Machine-learning estimates, not calculations

## zinc-blende indium phosphide (F-43m), vacancy-sodium pair (Vac_In–Naᵢ)
ML-DFT-HSE06 results
binding energy (positive if they attract) (v_In(-1) + Na_i(+1) → v_In–Na_i(0)): 0.72 eV

## monoclinic zirconium dioxide, germanium-selenium pair (GeZr–SeO)
estimated DFT-HSE06 results
binding energy (positive if they attract) (Ge_Zr(-2) + Se_O(0) → Ge_Zr–Se_O(-2)): 0.66 eV

## hexagonal lanthana, germanium-zinc pair (GeLa–ZnLa)
surrogate DFT-HSE06 results
binding energy (positive if they attract) (Ge_La(+1) + Zn_La(0) → Ge_La–Zn_La(+1)): 0.49 eV

## 2H-MoS2 (P63/mmc), Te on S's site next to interstitial C
ML-DFT-HSE06 results
binding energy (positive if they attract) (between neutral defects): 0.21 eV

## zirconium silicate (I4₁/amd), magnesium-sulfur pair (MgZr–SO)
ML-predicted DFT-HSE06 results
binding energy (positive if they attract) (between neutral defects): 3.46 eV

## bixbyite indium(III) oxide (Ia-3), yttrium-oxygen pair (Y_In–Oᵢ)
ML-DFT-HSE06 results
binding energy (positive if they attract) (Y_In(0) + O_i(+1) → Y_In–O_i(+1)): 0.42 eV

## wurtzite BeO (P63mc), Si on Be's site next to a vacancy of O
ML-predicted DFT-HSE06 results
remark: shallow levels aren't counted
transition level above valence band (+1/0): 6.18 eV

## wurtzite zinc oxide (P6₃mc), fluorine-titanium pair (FO–TiZn)
estimated DFT-HSE06 results
binding energy (positive if they attract) (F_O(+1) + Ti_Zn(+1) → F_O–Ti_Zn(+2)): -0.71 eV

## beta-Ga2O3 (C2/m), Al on Ga's site next to N on O's site
estimated DFT-HSE06 results
binding energy (positive if they attract) (Al_Ga(0) + N_O(+2) → Al_Ga–N_O(+2)): -0.32 eV

## α-quartz silica, iodine-lithium pair (I_O–Liᵢ)
ML-predicted DFT-HSE06 results
binding energy (positive if they attract) (I_O(0) + Li_i(+1) → I_O–Li_i(+1)): 0.42 eV

## diamond cubic silicon, arsenic-palladium pair (AsSi–PdSi)
surrogate DFT-HSE06 results
remark: shallow levels aren't counted
transition level above valence band (+1/0): 0.55 eV

## theta-aluminum oxide, vacancy-lithium pair (Vac_O–Liᵢ)
ML-DFT-HSE06 results
binding energy (positive if they attract) (Fermi level at mid-gap): 0.52 eV

## 4H-silicon carbide, arsenic-beryllium pair (AsSi–BeC)
estimated DFT-HSE06 results
remark: shallow levels aren't counted
transition level above valence band (0/-1): 1.07 eV

## boron nitride (F-43m), germanium-sulfur pair (GeB–SN)
surrogate DFT-HSE06 results
binding energy (positive if they attract) (Ge_B(-1) + S_N(+1) → Ge_B–S_N(0)): 1.61 eV

## β-silicon nitride, boron-zinc pair (BSi–ZnSi)
surrogate DFT-HSE06 results
remark: shallow levels aren't counted
transition level above valence band (-1/-2): 1.53 eV

## wurtzite gallium nitride, vacancy-chlorine pair (Vac_Ga–Clᵢ)
ML-predicted DFT-HSE06 results
remark: shallow levels aren't counted
transition level above valence band (-1/-2): 1.98 eV